compound & space group & system & theory & remark & result \\
\hline
AgHg3S2F4 & P1 & - & ML-r2SCAN & - & effective mass of electrons 4 mₑ \\
CuSbTe$_{2}$ (copper antimony ditelluride) & C2/m & (131)-oriented surface & ML-r2SCAN+rVV10 & - & surface energy 0.3 J/m^2 \\
PtPd & Pm$\bar{3}$m & - & ML-r2SCAN & - & direction-averaged coefficient of linear thermal expansion (CLTE) at 300 K 11 10⁻⁶/K \\
Rb$_{2}$SrTe$_{4}$Pd$_{2}$Au$_{6}$ & P$\bar{3}$m1 & - & ML-HSE06 & - & estimated E$_{gap}$ 0.0 eV \\
PdSeS (2L) & - & - & ML-r2SCAN+rVV10 & this method failed a lab check & ideal work of separation 0.41 J/m^2 \\
TlBiS$_{2}$(10$\bar{1}$4) (R$\bar{3}$m)/GeTe(100) (Fm$\bar{3}$m) & - & - & ML-r2SCAN+rVV10 & this method failed a lab check & work of separation W$_{sep}$ 0.6 J/m^2 \\
Si$_{7}$B$_{22}$C$_{6}$ & P1 & Sb substitutional on C (Sb$_\text{C}$) & ML-HSE06 & further charges may be stable & transition level ε(0/+) measured from the VBM 1.4 eV \\
Ca$_{3}$HfAlCd$_{12}$Te$_{18}$ & I$\bar{4}$m2 & - & ML-r2SCAN+rVV10 & - & modulus of elasticity in shear 9 GPa \\
(001)-oriented Fe$_{3}$NiP$_{3}$ surface & Pnma & - & ML-RPBE & - & OH adsorption energy using the revised PBE functional of Hammer, Hansen and Nørskov -0.3 eV \\
Gd$_{8}$Fe$_{4}$Sb$_{4}$S$_{7}$O$_{21}$ & Imma & - & ML-r2SCAN+U & - & bulk modulus B 132 GPa \\
BePo (beryllium polonide) & F$\bar{4}$3m & Br interstitial (Br$_\text{i}$) & an ML model of the study of a defect (r2SCAN, against HSE06's band edges) & further charges may be stable & defect formation energy (DFE) with E$_{F}$ at the center of the band gap, under defect-favoring growth conditions 3.7 eV \\
GaSb/In$_{0.25}$Al$_{0.75}$As$_{0.5625}$Sb$_{0.4375}$ on a (001) In$_{0.375}$Al$_{0.625}$As substrate & - & - & ML-HSE06+SOC & this method failed a lab check & conduction band offset E$_{c}$(In$_{0.25}$Al$_{0.75}$As$_{0.5625}$Sb$_{0.4375}$) − E$_{c}$(GaSb) 0.0 eV \\
Ba4PdSe3 & Pm-3m & - & ML-r2SCAN+rVV10 & - & hole effective mass m$_{h}$* 0.6 mₑ \\
BaGaAlO$_{4}$ & C2 & - & ML-HSE06 & - & estimated E$_{gap}$ 5.4 eV \\
Ba$_{2}$CdP$_{2}$ & Cmc2$_{1}$ & - & ML-r2SCAN+rVV10 & - & E$_{f}$ -1.1 eV atom⁻¹ \\
Cs$_{12}$Bi$_{3}$CuO$_{11}$ & P1 & - & ML-r2SCAN+rVV10 & - & E$_{f}$ -1.4 eV atom⁻¹ \\
Ni2SeSO8 & P3m1 & - & ML-r2SCAN & - & E$_{f}$ -1.1 eV atom⁻¹ \\
amorphous Ge42Si9S49 & - & - & an ML model of a learned potential & - & ρ 3.2 g/cm^3 \\
PdAu$_{6}$Sn & Amm2 & - & ML-r2SCAN & - & bare plasma frequency ω$_{pl}$ 6.1 eV \\
Sb$_{2}$Te$_{3}$(0001) (R$\bar{3}$m)/SiO$_{2}$(10$\bar{1}$0) (P3$_{2}$21) & - & - & ML-r2SCAN+rVV10 with HSE06 band edges & - & valence band offset E$_{v}$(Sb$_{2}$Te$_{3}$) − E$_{v}$(SiO$_{2}$) 4.1 eV \\
(10$\bar{1}$1)-oriented Ti$_{5}$C$_{4}$Co surface & R$\bar{3}$m & - & ML-r2SCAN & - & workfunction 3.7 eV \\
Zr3Tl on amorphous ZrO2 & - & - & ML-r2SCAN & a learned potential made the glass & work per unit area to separate the interface without relaxation 3.2 J/m^2 \\
melt-quenched amorphous calcium-selenium (28 at.% Ca and 72 at.% Se) & - & - & ML-r2SCAN+rVV10 & a learned potential made the glass & ρ 4.1 g/cm^3 \\
(311)-oriented AgPd$_{2}$S$_{4}$ surface & Fd$\bar{3}$m & - & ML-RPBE & - & RPBE ΔE$_{ads}$(*H) -0.3 eV \\